crystal & symmetry & functional & result \\
\hline
H$_{11}$C$_{14}$SBrO$_{4}$ & P2$_{1}$, no. 4 & ML-r²SCAN and r²SCAN+rVV10 & optical dielectric constant 2.98 \\
I1 K2 O6 Sc1 & Fm$\bar{3}$m, no. 225 & ML-r²SCAN & optical dielectric constant 3.78 \\
As1 Ni1 O6 Sb1 & P$\bar{3}$1c, no. 163 & ML-r²SCAN+U and HSE06 & optical dielectric constant 3.88 \\
Cu9 Mo2 O12 Ti1 & P$\bar{3}$m1, no. 164 & ML-HSE06 & optical dielectric constant 6.50 \\
As1 Cd1 Li1 & Cmme, no. 67 & ML-r²SCAN & r2SCAN electronic dielectric constant 11.9 \\
Ba1 Sr2 Te3 & Immm, no. 71 & ML-r²SCAN and r²SCAN+rVV10 & optical dielectric constant 5.36 \\
ordered K$_{0.5}$Na$_{0.5}$MgP & P2$_{1}$/c, no. 14 & ML-r²SCAN and r²SCAN+rVV10 & optical dielectric constant 5.71 \\
F6 Ni1 Si1 & Fm$\bar{3}$m, no. 225 & ML-HSE06 & optical dielectric constant 2.04 \\
I4 Ra1 Se16 Si4 Tb6 & P3m1, no. 156 & ML-HSE06 & optical dielectric constant 5.54 \\
H2 Mg1 Mo2 N4 & P$\bar{3}$m1, no. 164 & ML-HSE06 & optical dielectric constant 8.8 \\
In2 O12 Ti5 & C2/m, no. 12 & ML-r²SCAN & optical dielectric constant 5.85 \\
Mo1 S3 & P2$_{1}$, no. 4 & ML-r²SCAN & r2SCAN electronic dielectric constant 8.5 \\
Ag2 Ca1 S4 Si1 & Pc, no. 7 & ML-HSE06 & optical dielectric constant 4.99 \\
Gd2 La6 O11 & Pm, no. 6 & ML-r²SCANh & optical dielectric constant 4.95 \\
Mg1 O3 Si1 & C222$_{1}$, no. 20 & ML-r²SCAN & r2SCAN electronic dielectric constant 2.34 \\
As2 Cu1 Mg1 O7 & P2$_{1}$/c, no. 14 & ML-r²SCAN and HSE06 & optical dielectric constant 3.12 \\
Ag1 Cr5 S8 & Cm, no. 8 & ML-r²SCAN and r²SCAN+rVV10 & optical dielectric constant 10.1 \\
BiSiTe3 & P-31m & ML-r²SCAN & r2SCAN electronic dielectric constant 13.1 \\
C$_{19}$H$_{14}$NP & P$\bar{1}$, no. 2 & ML-r²SCAN & optical dielectric constant 3.13 \\
Ba3 Ce1 Ge2 O10 & C2/c, no. 15 & ML-r²SCAN & optical dielectric constant 3.85 \\
In2 P4 Sr3 & C2/c, no. 15 & ML-r²SCAN and r²SCAN+rVV10 & optical dielectric constant 8.2 \\
Cr1 Mn2 Mo2 Nb1 O12 & P$\bar{4}$, no. 81 & ML-HSE06, on the structure from r²SCAN+U & optical dielectric constant 5.52 \\
MgScAlTiO6 & P-1 & ML-HSE06 & optical dielectric constant 3.76 \\
Bi1 Pd1 Y1 & F$\bar{4}$3m, no. 216 & ML-HSE06 & optical dielectric constant 18.0 \\